Surrogate-model predictions (not first-principles results)

MgPd6Ga (space group Cmmm) by ML-r²SCAN -> DOS(EF) 0.541 per eV per atom